Machine-learning estimates, not calculations

crystal; method; remark; result
HoTl(110) (Pm-3m) with a Ti2O(01-11) (P-3m1) overlayer; ML-estimated r²SCAN+rVV10; -; interface separation energy 2.41 J/m^2
Zr(0001)/VN(110); ML-estimated r²SCAN+rVV10; this method has passed no lab check, and failed one on pairs that react; work of interfacial separation per unit area 4.79 J/m^2
Ti2InN(0001) (P63/mmc) with a LiTl(111) (Pm-3m) overlayer; ML-estimated r²SCAN+rVV10; -; interface separation energy 2.68 J/m^2
MoP(0001) (P-6m2) with a Cr2AlC(10-10) (P63/mmc) overlayer; ML-estimated r²SCAN+rVV10; -; interface separation energy 3.22 J/m^2